Neural-network predictions for real and hypothetical materials.

When Ho4BSbS9 (P-1) is calculated with ML-r2SCAN shifted to the HSE06 gap, the refractive index at long wavelengths is 2.58. We ran ML-r2SCAN shifted to the HSE06 gap on KMnAsS4 (P21/c) and found that its refractive index at long wavelengths is 2.22. We ran ML-r2SCAN+U shifted to the HSE06 gap on lithium chromium bromide (LiCrBr4) (Imma) and found that its refractive index at long wavelengths is 2.05. When Na2Te3O8(IO3)4 (P-1) is calculated with ML-r2SCAN shifted to the HSE06 gap + SOC, the refractive index at long wavelengths is 1.97.